ML-r2SCAN predicts that SnCrMg14 (Amm2) (remark: without LO-TO splitting) has a highest zone-center phonon frequency of 296 cm⁻¹.
ML-r²SCAN+U gives Ag9Ni2F19 (P4/mmm) a formation energy of -1.47 eV per atom.